formula; space group; theory; refractive index at 589 nm
VCaLiO4; Cmcm; ML-r2SCAN shifted to the HSE06 gap; 1.95